ML estimates for materials that may not exist:

When Y3SiBi in P4/mbm is calculated with ML-r2SCAN, the estimated E_gap is 0.0 eV.

When Si–Ti–Al–O–N glass (30.1 at.% Si, 4.5 at.% Ti, 3 at.% Al, 39.3 at.% O and 23.1 at.% N) is calculated with ML-r2SCAN (remark: a learned potential made the glass), the formation energy E_f is -2.2 eV/atom.